Learned estimates of DFT results for known or invented materials:

Calculations on cobalt(II) carbonate (space group Pnma, orthorhombic) with ML-HSE yield a predicted band gap of 4.58 eV.
With ML-r²SCAN, we obtain for Zr8MnSbIr (space group I4/mmm, tetragonal) a shear modulus of 45.1 GPa.